Estimates from a network trained on simulations for known or invented materials (not calculations):

AgMnScF6 (P-31c) by ML-r2SCAN+U => me* 0.6 mₑ
LiAl(CO3)(OH)2 (Imma) by ML-r²SCAN => me* 0.7 mₑ
orthorhombic antiperovskite Ca3SiO (Pnma) by ML-r2SCAN+rVV10, without spin-orbit coupling, over all directions => me* 0.20 mₑ
Ba5PdHf4O14 (P4/m) by ML-r2SCAN+rVV10 => me* 1.9 mₑ